polar orthorhombic hafnia-structured ZrO2 (110) covered by Na (110) by ML-r2SCAN+rVV10 (remark: this method failed a lab check) => work of separation (WoS) 0.97 J/m^2
Cu(111) on HfGeO4(112) (scheelite structure) by ML-r2SCAN+rVV10 (remark: this method failed a lab check) => work of separation (WoS) 1.57 J/m^2
TiN(001) on Mo-ended Mo3Si(001) (A15 structure) by ML-r2SCAN+rVV10 (remark: this method failed a lab check) => work of separation (WoS) 2.33 J/m^2
ZrSiO4 (101) covered by Os (0001) by ML-r2SCAN+rVV10 (remark: this method failed a lab check) => work of separation (WoS) 1.21 J/m^2
NbC (110) covered by Ni (111) by ML-r2SCAN+rVV10 (remark: this method failed a lab check) => work of separation (WoS) 4.41 J/m^2
CaF2 (111) covered by Tl (0001) by ML-r2SCAN+rVV10 (remark: this method failed a lab check) => work of separation (WoS) 0.28 J/m^2
Sc2Si2O7 (110) covered by TiN (001) by ML-r2SCAN+rVV10 (remark: this method failed a lab check) => work of separation (WoS) 0.98 J/m^2
Mg-terminated MgB2 (0001) covered by La (111) by ML-r2SCAN+rVV10 (remark: this method failed a lab check) => work of separation (WoS) 2.01 J/m^2
Sn-terminated CaSnO3 (010) covered by Cu (001) by ML-r2SCAN+rVV10 (remark: this method failed a lab check) => work of separation (WoS) 1.74 J/m^2
YAlO3 (001) covered by In (101) by ML-r2SCAN+rVV10 (remark: this method failed a lab check) => work of separation (WoS) 0.73 J/m^2
Zr-terminated SrZrO3 (101) covered by NiAl (110) by ML-r2SCAN+rVV10 (remark: this method failed a lab check) => work of separation (WoS) 1.45 J/m^2
K(110) on AlF3(11−20) (rhombohedral trifluoride structure) by ML-r2SCAN+rVV10 (remark: this method failed a lab check) => work of separation (WoS) 0.52 J/m^2